{"compound": "Be₂TaN₃", "space_group": "Cmc2₁, no. 36", "method": "ML-DFT (r2SCAN)", "B0 [GPa]": 183}